# Properties predicted by machine learning for known or invented materials (not first-principles results)

| Formula | Theory | Interface energy [J/m²] |
|---|---|---|
| LaPt2 deposited on GaAs (110) | ML-r2SCAN meta-GGA | 0.27 |
| MgIr2 deposited on α-Ga2O3 (0001) | ML-r2SCAN meta-GGA | -0.03 |
| YB2 on AlAs(001) | ML-r2SCAN meta-GGA | 0.54 |
| ZrNi on AlGaN2(0001) | ML-r2SCAN meta-GGA | -0.21 |
| VNi2Ga deposited on InAlP2 (110) | ML-r2SCAN meta-GGA | 0.50 |
| ScAg on 6H-SiC(0001) | ML-r2SCAN meta-GGA | 1.15 |
| Ti2AlN deposited on ZnS (001) | ML-r2SCAN meta-GGA | -1.14 |
| TaS2 on c-BN(110) | ML-r2SCAN meta-GGA | 2.74 |